## Pmn21 AgCu2PS4(010)/Fd-3m ZnGa2O4(111) heterostructure
ML-r²SCAN+rVV10 with HSE06 band edges results
E_v(AgCu2PS4) - E_v(ZnGa2O4): 1.35 eV

## orthorhombic TlPoF5 (Amm2)
ML-r²SCAN+rVV10 results
hole mass: 2.17 mₑ

## orthorhombic Sr3Pd11 (Immm), (123) surface plane
ML-r2SCAN results
ΔE_ads(OH) at the r²SCAN level: -0.72 eV

## CuCrTiO4 (P63)
ML-r²SCAN+U and HSE06 results
ε(0): 21.9